# Machine-learning estimates for possibly hypothetical materials (not first-principles results)

MgRhAl5 (P4/mmm, No. 123) by ML-r2SCAN => optical reflectivity R at 550 nm 68.1 %
Sc4Ru3Al (R-3m, No. 166) by ML-r2SCAN => Young modulus 143 GPa
Co2AsRh5Se5 (I4/mmm, No. 139) by ML-revTPSS => crystallographic density D_x 8.46 g/cc
ZnIrCu4 (F-43m, No. 216) by ML-r2SCAN => interband contribution to ε_2 at 1.5 eV 31.3
KPaBr6 (R-3, No. 148) by ML-r2SCAN+rVV10 => effective hole mass parallel to the ab plane 5.3 m_0
B3Bi2Te (I4/mmm, No. 139) by ML-r2SCAN+rVV10 => volume 20.4 Å^3/atom
Ba4AsSe3 (Pm-3m, No. 221) by ML-r2SCAN+rVV10 => average interband ε₂ between 800 and 2500 nm 1.2
silver gallium germanium sulfide (I-4, No. 82), praseodymium on the silver site, in the growth that favours it most by ML-r2SCAN with HSE06 band edges (remark: further charges may be stable) => formation energy (charge -1, Fermi level at VBM) 5.51 eV
Sr5La3Mg9MnNi3 (C2, No. 5) by ML-r2SCAN => optical reflectivity R at 550 nm 58.3 %
MnInAlS4 (I-4, No. 82) by ML-r2SCAN+rVV10 => m_e* in the ab plane 0.86 m_0
ordered SrZn0.5Cd0.5NF (C2/c, No. 15) by ML-r2SCAN => single-crystal elastic constant C13 47 GPa
magnesium hexafluorostannate (Fm-3m, No. 225) by ML-r2SCAN => universal anisotropy index (5G_V/G_R + K_V/K_R − 6) 3.3
ordered PIrSe0.4S0.6 (P2_13, No. 198) by ML-r2SCAN+rVV10 => Young modulus 319 GPa
PrLa2O4F (P4/mmm, No. 123) by ML-r2SCAN => hole polaron coupling constant (Froehlich alpha) 4.4
CaCu2 (P6/mmm, No. 191) by ML-r2SCAN => Poisson's ratio ν 0.312
Cu3AuAl4 (P4/mmm) by ML-r2SCAN => predicted band gap including spin-orbit coupling 0.00 eV
LuIrO4 (Cmc2_1, No. 36) by ML-r2SCAN => minimum phonon thermal conductivity 1.10 W m⁻¹ K⁻¹
Gd2Hf2O5Te2 (I4/mmm), at 300 K by ML-r2SCAN => anharmonic phonon linewidth as a percentage of phonon frequency (weighted by heat capacity) 2.06
K5Sr5Bi4AuO3 (C2/m, No. 12) by ML-r2SCAN+rVV10 => gap to the next-higher conduction band 0.59 eV
Rb3OBr (Pnma, No. 62) by ML-r2SCAN+rVV10 => valence-band density-of-states effective mass 8.7 m_0
Ca2SrMoO6 (C2/m, No. 12) by ML-HSE06 => sub-bandgap reflectance 0.107
Hf2Sb3Te (Pnnm, No. 58) by ML-r2SCAN+rVV10 => volume 24.8 Å^3/atom
HfTaNb2Br3Cl4 (P-1, No. 2) by ML-r2SCAN+rVV10 shifted to the HSE06 gap => double refraction for 589 nm light 0.72
AgMgGaS3 (Cm, No. 8) by ML-r2SCAN => largest longitudinal piezoelectric charge coefficient 6.1 pC/N
Sr2ZnSnO5 (Cmc2_1, No. 36) by ML-r2SCAN => electron density-of-states effective mass 0.33 m_0
KCd4Sb3 (P4/mmm, No. 123) by ML-r2SCAN+rVV10 and r2SCAN => hole-polaron binding energy E_b 10.5 meV
BaV4Ag2B2O15 (P-1, No. 2) by ML-r2SCAN => vibrational free energy at 600 K -41 meV per atom
CaPb2CrO6 (P2_1/c, No. 14) by ML-HSE06 => predicted smallest valence-to-conduction band separation at the same k-point 1.98 eV
EuAuAl (P2_1/m, No. 11) by ML-r2SCAN => interband contribution to ε_2 at 3 eV 9.4
Ba2GaSbO6(110) surface (Fm-3m, No. 225) by ML-r2SCAN => predicted band gap energy at the crystal face 0.84 eV
NbVBiMo2O8 (P1, No. 1) by ML-r2SCAN+U => largest on-site spin moment (sphere-integrated) 1.87 μ_B
Ba2PO4 (I4/mmm, No. 139) by ML-r2SCAN+U => Poisson's ratio ν 0.300